Estimates, from a fitted model

For each compound: ML-estimated average volume per atom [Å³]; ML-estimated thermal conductivity k [W/(m K)]
LiTaP$_4$O$_{13}$ 13.4, 3.0
NaGaS$_2$ 22, 3.5
Sr$_3$Bi$_4$S$_9$ 26, 0.9
H4Sm2SeWO2 13.6, 2.1
KZn3As3Li8O15 11.4, 2.6
Tb$_4$Ti$_3$ZnFe$_2$O$_{15}$ 11.8, 2.1
TlP$_2$I$_3$O$_{13}$ 15.3, 1.2
Li6C3Cl4O23 11.9, 1.5
KRu$_6$Br$_4$O$_2$ 19.7, 1.5
cubic ErMg$_3$ (Pm-3m) 24, 46
GaO2As 14.0, 31
CsLi3C6N2O6 13.2, 1.8
HfCr$_{1.8}$Fe$_{0.2}$ 15.1, 5.0
Li$_3$SrErSiS$_6$ 20, 1.2
Ag4SiSe4 23, 0.24
SnFP 20, 5.5